Formula, Space group, Functional, Valence spin splitting [meV]
TlIrF₄, P2₁/m, ML-r2SCAN + SOC, 0.00